# Estimates from a network trained on simulations for materials that may not exist (not first-principles results)

compound; symmetry; method; G-modulus [GPa]
AgLa16Mg15Sb32; I-42m; ML-r2SCAN+rVV10; 29
Ti7BiO15F; P1, triclinic; ML-r2SCAN; 62
AgLiNO3; P-1, triclinic; ML-r2SCAN; 13
GaAgOS; I2_12_12_1, orthorhombic; ML-r2SCAN; 22
Ag2MnSnTe2S2; C2; ML-r2SCAN+rVV10; 12
In3ScO4F4; P-3m1, trigonal; ML-r2SCAN+rVV10; 50
Th2PH; R-3m, rhombohedral; ML-r2SCAN; 46
BaCaP4O12; P21/c; ML-r2SCAN; 28
Cs3Bi2SbV2O12; Cc, monoclinic; ML-r2SCAN; 21
Sc2NH; P3m1; ML-PBEsol; 75
Mg4Li2O5; I-4, tetragonal; ML-r2SCAN; 59
Rh2TiNbGe4; P4mm, tetragonal; ML-r2SCAN; 79